Machine-learning estimates, not calculations

Compound	Theory	Remark	W_sep [J/m^2]
trigonal Sc₂C(101̄0)/hexagonal YGa₂(0001) interface	surrogate r2SCAN+rVV10	-	2.14
cubic ZrO₂(111)/orthorhombic Ag₂SeO₄(001) interface	surrogate r2SCAN+rVV10	-	0.91
orthorhombic LaGaO₃(100)/half-Heusler DyNiSb(110) interface	surrogate r2SCAN+rVV10	-	1.46
orthorhombic Ti₆Ge₅(010)/rhombohedral Ba₂NF(101̄4) interface	surrogate r2SCAN+rVV10	this method failed a lab check: work of separation	1.68